Estimates, from a fitted model

# ML-estimated hardness [GPa]; ML-estimated Debye temperature θ_D [K]; ML-estimated Young's modulus [GPa]; ML-estimated formation enthalpy [eV/atom]
Pr0.7Y0.3H1.88: 3.60 378 116 -0.73
W5Dy: 7.1 301 254 0.06
Cu1.51Ag0.49ZnSnSe4: 2.22 232 61 -0.47
N0.2C0.8: 23.4 639 117 0.20
P63/mmc LaAu2Ge: 2.64 178 70 -0.71
Ta0.97Re0.03: 1.96 263 197 -0.04
La2Ge2PbSe8: 2.04 197 51 -1.1
La0.97Ce0.03Cu2Ge2: 3.50 342 137 -0.57
Ca0.8Sr0.2MoO4: 3.84 389 93 -2.7
orthorhombic YSiN (Cmcm, #63): 9.7 513 191 -1.2
Zn2Ge: 3.63 321 91 -0.04
CoPtSi: 7.7 341 217 -0.55
Tl9AlTe6: 0.94 109 28.6 -0.33
Ga1.96Al0.04GeTe3: 1.86 198 44.5 -0.42
GaCoNiPt: 2.81 311 185 -0.34
YPd2As2: 2.72 264 102 -0.9
Cr2FeCs2O8: 3.80 248 38.2 -2.0
trigonal Sc2B (P-3m1, #164): 5.3 478 125 -0.52
CdH2: 1.34 243 37.7 0.17
monoclinic In4BaSe7 (Pc, #7): 2.20 184 42.0 -0.9
Mo5V4Gd: 5.4 334 163 -0.04
Ti1.08Nb0.9Cr4.01Fe0.01: 9.0 483 213 -0.04
CuCs2SbO3: 2.01 168 28.2 -1.5
YbIO: 3.47 186 60 -2.8